According to ML-r2SCAN+rVV10, the SrTe(100)/trigonal GeO₂(101̄0) interface, lattice match 2 (remark: this method failed a lab check) has a W_sep of 1.31 J/m2.

According to ML-r2SCAN+rVV10, the YGe(010)/Ba₂BiSbO₆(112̄0) interface (remark: this method failed a lab check) has a W_sep of 2.13 J/m2.

At the ML-r2SCAN+rVV10 level, the Pd₇Se₄(100)/rhombohedral CuAlO₂(112̄0) interface (remark: this method failed a lab check) shows a W_sep of 1.21 J/m2.

According to ML-r2SCAN+rVV10, the NaBr(100)/MoO₃(100) interface (remark: this method failed a lab check) has a W_sep of 0.15 J/m2.